Wherever a method is named below, the value is a machine-learned estimate of what it would give, not a calculation or measurement. Some random noise has been added.

For a complex of Nb on the Zr sublattice and interstitial S at nearest-neighbour separation in ZrSiO4, the binding energy (separated minus paired, all defects neutral) at the ML-estimated HSE06 level of theory is about 4.3 eV.
System: the first-neighbour pair formed by the O vacancy and substitutional Na on the Hf site in polar orthorhombic HfO2; functional: ML-estimated HSE06; neutral-pair binding energy (positive when the pair is more stable than its separate neutral parts): 7.27 eV.
In the ML-estimated HSE06 description of the 1NN complex of substitutional Sb on the O site with an interstitial Ni atom in CeO2 (Fm-3m), the pair binding energy (energy of the isolated neutral defects minus that of the neutral pair) is 1.67 eV.
Evaluating the binding energy (energy released when two neutral defects form a neutral pair) for an extra B atom between lattice sites next to one Na atom in an interstitial position in quartz-type GeO2 with ML-estimated HSE06 gives 1.7 eV.
We report the ML-estimated HSE06 pairwise binding energy for the Fe interstitial taken up by a vacancy on the Mo sublattice in bulk 2H-MoS2 (remark: all defects neutral) as 4.5 eV.
At the ML-estimated HSE06 level, the defect-pair binding energy for a complex of substitutional Au on the Al site and H on the As sublattice at nearest-neighbour separation in AlAs (remark: all defects neutral) is about 1.93 eV.
Checked the ML-estimated HSE06 defect-pair binding energy (all species neutral, positive for attraction) for interstitial Li paired with the H interstitial at nearest-neighbour distance in hexagonal La2O3 and got 1.0 eV.
In ML-estimated HSE06, the pair binding energy associated with C at a site normally held by O directly beside the N_O substitutional defect in bixbyite In2O3 (remark: all defects neutral) is 2.4 eV.
Checked the ML-estimated HSE06 neutral complex binding energy for an extra Li atom between lattice sites immediately neighbouring the Ni_Si substitutional defect in SiC (P63mc) and got 3.0 eV.
ML-estimated HSE06 | a defect pair in InGaAs2 (P-4m2) with the F_i defect next to an extra Cu atom between lattice sites | binding energy (drop in energy from two distant neutral defects to one neutral pair) | 0.6 eV
Within ML-estimated HSE06, the neutral binding energy (referenced to the two isolated neutral defects, positive if pairing is favoured) for the first-neighbour pair formed by a vacancy on the Ti sublattice and Cu at a site normally held by Ti in TiO2 (P42/mnm) comes to -0.5 eV.
For an interstitial Nb atom as a nearest neighbour of a single Mn interstitial in diamond, the ML-estimated HSE06 defect-pair binding energy (all species neutral, positive for attraction) is about 4.8 eV.
The defect binding energy (pair and separate parts all uncharged, positive means bound) for substitutional Nb on the Hf site immediately neighbouring an interstitial Pd atom in HfO2 (P21/c), according to ML-estimated HSE06, is 1.0 eV.
Note that the ML-estimated HSE06 neutral complex binding energy for an extra Ag atom between lattice sites and F at a site normally held by O on neighbouring sites in rock-salt MgO is 0.5 eV.
Note on a single Pd atom replacing N in the first coordination shell of a single P atom replacing Si in Si2N2O (Cmc21) (remark: all defects neutral): defect-pair binding energy with ML-estimated HSE06 is about 4.3 eV.
Note on S on the O sublattice as a nearest neighbour of F occupying one O site in SnO (P4/nmm) (remark: all defects neutral): defect-pair binding energy with ML-estimated HSE06 is 0.7 eV.
For the first-neighbour pair formed by Ru substituting for Ga and Cr on the Ga sublattice in GaP, ML-estimated HSE06 gives the pair binding energy (neutral charge states, negative if unbound) as 0.21 eV.
